Every entry in this file is a machine-learned estimate of what the listed functional would return, not a calculated or measured result. Some random noise has been added.

The value we adopt for the ML-r2SCAN meta-GGA film-substrate work of separation (including relaxation, with the impurity remaining on the surface where it is more stable) of PdCoO2(01-12) coated with Pt(001), with C at 0.89 monolayer coverage at the boundary (remark: not checked against measurements) is 1.6 J/m².
This section concerns the B(Ge)-Sn(Si) complex in zinc-blende Si0.5Ge0.5 (alloy with ordered site occupancy), whose binding energy (positive if they attract) (between neutral defects) in ML-HSE06 hybrid DFT is 0.34 eV.
The ML-HSE06 hybrid DFT stepwise interstitial binding energy for a single F interstitial held at the dopant-decorated vacancy Se2V in germanium (remark: all defects neutral) is 1.7 eV.
For the segregation energy per dopant atom for NiGa on SiGe(110) with Sn at a site normally held by Si at the interface (remark: an idealized interface), the ML-r2SCAN meta-GGA value is -0.1 eV.
The entry for ε-TaN-structured TaN(10-11) coated with Os(0001), with a sheet density of 9.0e14 O atoms per cm² at the boundary (remark: this method has passed no lab check, and failed one on pairs that react) records the ML-r2SCAN+rVV10 relaxed separation energy per unit area as 0.81 J/m².
The entry for the Sb(0001)/NaCl(001) boundary decorated with 4.8e14 Cl atoms per square centimetre (remark: this method failed a lab check: a work of adhesion's change between two substrates) records the ML-r2SCAN+rVV10 relaxed work of adhesion as 0.3 J/m².
